Surrogate-model predictions for possibly hypothetical materials.

ML-r2SCAN+D3 run on non-crystalline Ga11Sb10Si79 (remark: a learned potential made the glass) finished: estimated energy gap excluding band tails = 1.6 eV
ML-r2SCAN+U run on V3Hf2Pr2O14 (No. 167) finished: effective mass of electrons = 5 m_0
ML-r²SCAN run on (1 0 -1) ScZn3AgS5 surface (No. 1) finished: specific surface energy = 0.5 J/m²
ML-r2SCAN+U run on NiB4O7 (No. 63) (remark: without LO-TO splitting) finished: highest Γ-point phonon frequency = 1210 1/cm